The following values are all machine-learning estimates of the named functional's results, rather than calculations or measurements. Some random noise has been added.

At the ML-predicted r2SCAN level, the interfacial dopant segregation energy for substitutional tin at the interface that SiGe (001) forms with Na (bcc) (remark: an idealized interface) is 0.0 eV.
Based on ML-predicted r2SCAN, the interface segregation energy (lowest-energy interface site minus semiconductor bulk site) for a substitutional phosphorus atom at the buried interface of Cu-covered Ge (001) (remark: an idealized interface) is estimated at -1.05 eV.
Result for interstitial scandium at the junction of W and SiGe (001) (remark: an idealized interface), ML-predicted r2SCAN level, dopant segregation energy (positive if the dopant prefers the semiconductor interior to every interface site): about -2.8 eV.
ML-predicted r2SCAN predicts the interfacial segregation energy (energy at the preferred interface site, taking the semiconductor interior as zero) for the HfN (rock salt)/Si (111) heterointerface hosting the Au_i defect (remark: an idealized interface) to be -2.52 eV.
Note on the Be_Si substitutional defect at the Si (110) face beneath a layer of Na (remark: an idealized interface): interfacial segregation energy (energy at the preferred interface site, taking the semiconductor interior as zero) with ML-predicted r2SCAN is about -1.5 eV.
The value we adopt for the ML-predicted r2SCAN solute segregation energy (energy with the dopant at its preferred interface site less that with it in the semiconductor) of the ScPd3/Si (001) interface with tellurium on a host lattice site (remark: an idealized interface) is about -2.19 eV.
In ML-predicted r2SCAN, the best-site segregation energy (interface minus semiconductor interior) associated with nitrogen occupying one Ge site at the interface of Ge (001) with an overlayer of Ni3Ge (Cu3Au type) (remark: an idealized interface) is -2.2 eV.
Method: ML-predicted r2SCAN; property: interfacial dopant segregation energy; structure: a single platinum interstitial at the Cu/Si (110) interface (remark: an idealized interface); value: -1.44 eV.
ML-predicted r2SCAN | an interstitial copper atom in the interfacial region of Nb (bcc)/Si (110) (remark: an idealized interface) | interfacial dopant segregation energy | -1.9 eV
We report the ML-predicted r2SCAN bulk-to-interface transfer energy (dopant energy at the best interface site minus that in the semiconductor) for a single vanadium interstitial at the Ge (111) face beneath a layer of PtGa2 (remark: an idealized interface) as -3.5 eV.
For substitutional antimony on the Ge site at the Ge (111) face beneath a layer of YC2 (relaxed from COD 1532420) (remark: an idealized interface), the segregation energy (minimum dopant energy over interface sites minus its energy within the semiconductor) at the ML-predicted r2SCAN level of theory is -0.8 eV.
For the segregation energy (final minus initial energy as the dopant leaves the semiconductor interior for the best interface site) of tellurium occupying one Si site at the YPb2/Si (111) interface (remark: an idealized interface), ML-predicted r2SCAN yields -1.56 eV.
Q: What is the ML-predicted r2SCAN interfacial segregation energy for interstitial chromium at the buried interface of Rh (fcc)-covered Si (001) (remark: an idealized interface)? A: -1.5 eV.
Checked the ML-predicted r2SCAN energy of segregation (dopant at the optimal interface site minus dopant in the semiconductor) for zirconium at an interstitial site at an interface site in the Yb (fcc)/Si (001) stack (remark: an idealized interface) and got about -0.4 eV.
Here the segregation energy (negative when the best interface site is more stable than a site inside the semiconductor) for an interstitial tantalum atom located at the Si (001)/B0.9Hf0.1O1.55 boundary (remark: an idealized interface; a learned potential made the glass) is given by ML-predicted r2SCAN as about 0.2 eV.
The ML-predicted r2SCAN value of the segregation energy per atom (most stable interface position minus a position inside the semiconductor) for the B_Si substitutional defect at the Si (111) face beneath a layer of TaRu (relaxed from COD 1523017) (remark: an idealized interface) is about -0.78 eV.
If ML-predicted r2SCAN is used for the BaGe/Si (001) heterointerface hosting bismuth occupying one Si site (remark: an idealized interface), the resulting segregation energy (negative when the best interface site is more stable than a site inside the semiconductor) is -1.3 eV.
With exchange and correlation described by ML-predicted r2SCAN, the interface segregation energy (referenced to the dopant inside the semiconductor, negative if the best interface site attracts it) for a single nitrogen atom replacing Si at the interface between ZrMo2 and Si (001) (remark: an idealized interface) is -3.6 eV.
